Estimated by a model fitted to DFT

rhombohedral LaAlO3, Sr_La-Zr_La pair by ML-predicted HSE06 (remark: shallow levels aren't counted) -> energy of the +2/+1 transition above the valence band top 0.06 eV
InGaZnO4 in P2/m, La_Ga substitutional defect in the first coordination shell of Al occupying one Ga site, an ordered alloy by estimated HSE06 (remark: shallow levels aren't counted) -> location of ε(+2/+1) above the valence band edge 0.03 eV
3C-SiC in F-43m, Bi on C's site next to Cr on Si's site by surrogate HSE06 (remark: shallow levels aren't counted) -> ε(+2/+1) above the valence band maximum 0.44 eV
wurtzite GaN, 1NN complex of the N vacancy with the K_i defect by ML-estimated HSE06 -> binding energy for all-neutral constituents 1.35 eV
quartz-type GeO2, nearest-neighbour pair of the Y-on-Ge substitution and one Mo atom in place of a host Ge atom by ML-estimated HSE06 -> energy lowering upon pairing, Mo_Ge(0) + Y_Ge(-1) → Mo_Ge–Y_Ge(-1) 0.35 eV
β-Ga2O3, Ag on Ga's site next to interstitial Ga by estimated HSE06 (remark: shallow levels aren't counted) -> transition level above valence band (+3/+2) 0.27 eV
polar orthorhombic HfO2 in Pca21, single Re atom replacing Hf next to an extra K atom between lattice sites by ML-predicted HSE06 (remark: shallow levels aren't counted) -> ε(+1/0) referenced to the valence band edge 4.34 eV
cubic BN, In_B-Si_N pair by estimated HSE06 -> pair binding energy (In_B(+1) + Si_N(+2) → In_B–Si_N(+3)) 2.3 eV
cubic diamond (C), bismuth in place of one carbon atom next to a Zn_C substitution by ML-HSE06 -> binding energy (positive if they attract) (Bi_C(+1) + Zn_C(-1) → Bi_C–Zn_C(0)) 3.32 eV
zinc-blende CdTe, Ge_Cd-Na_Cd pair by surrogate HSE06 (remark: shallow levels aren't counted) -> transition level above valence band (+1/-1) 1.13 eV
monoclinic ZrO2, nearest-neighbour configuration of a single As atom replacing Zr and interstitial Li by ML-estimated HSE06 (remark: shallow levels aren't counted) -> 0/-2 thermodynamic level (from VBM) 4.25 eV
bulk 2H-WSe2, Hf replacing a W atom next to interstitial Cr by ML-predicted HSE06 -> energy gain upon Hf_W(-2) + Cr_i(+2) → Hf_W–Cr_i(0) 1.92 eV
SiGe, ordered as zinc blende (the real alloy is random), complex of an extra, interstitial hydrogen atom and a potassium atom at an interstitial site by estimated HSE06 -> binding energy (positive if they attract) (Fermi level at the valence band's top) -0.12 eV
GaSb in F-43m, boron migration by the vacancy mechanism, zinc-blende, on Ga's site, paired with a vacancy of Ga, charge -2 by ML-predicted r2SCAN -> diffusion barrier 2.09 eV
Si3N4 in P63/m, Zr interstitial in charge state 0, β-phase by ML-r2SCAN -> long-range migration barrier 0.53 eV
tetragonal OSn in P4/nmm, migration of the vanadium interstitial, 5+ charge state by surrogate r²SCAN -> migration barrier 1.2 eV
wurtzite aluminum nitride, complex of an interstitial Co atom and an interstitial vanadium atom by surrogate hybrid DFT (HSE06) -> binding energy (positive if they attract) (Co_i(+2) + vanadium_i(+3) → Co_i–vanadium_i(+5)) -2.09 eV
BAs in F-43m, interstitial H atoms in charge state +1, zinc-blende by ML-r2SCAN -> energy barrier for diffusion (excluding formation) 0.59 eV
α-quartz SiO2, Nb-on-Si substitution immediately neighbouring interstitial H by surrogate HSE06 (remark: shallow levels aren't counted) -> E(-1/-2) − E_VBM 7.42 eV
hexagonal La2O3 in P-3m1, La vacancy beside Zn on the La site by ML-HSE06 (remark: shallow levels aren't counted) -> depth of the 0/-1 level below the CBM 4.2 eV
wurtzite ZnO in P63mc, Cl on O's site next to Se on O's site by estimated HSE06 -> fixed-charge binding energy for Cl_O(+1) + Se_O(0) → Cl_O–Se_O(+1) -0.04 eV
theta-Al2O3, nearest-neighbour configuration of Sr at a site normally held by Al and the K interstitial by surrogate HSE06 -> binding energy associated with Sr_Al(+1) + K_i(+1) → Sr_Al–K_i(+2) 0.08 eV
CuAu-I ordered InGaAs2 in P-4m2, extra, interstitial Co atom beside a vacancy on the As site, an ordered alloy by ML-predicted HSE06 -> binding energy evaluated at mid-gap 0.18 eV
cubic Y2O3, Ca on Y's site next to Ga on Y's site by ML-predicted HSE06 -> E_B (neutral) 0.58 eV